Surrogate-model predictions

crystal  functional  remark  work of separation W_sep [J/m²]
Fm-3m PtIn2(111) on Pm-3m LaMg(110)  ML-estimated r2SCAN+rVV10  -  2.13
cubic Cu3Au(100) on cubic ZrN(100)  ML-estimated r2SCAN+rVV10  -  2.42
cubic LaMg3(100) on tetragonal Cu2ZnSnS4(100)  ML-estimated r2SCAN+rVV10  this method failed a lab check: work of separation  2.59
orthorhombic TiB(001) on hexagonal Pt2B(0001)  ML-estimated r2SCAN+rVV10  -  4.29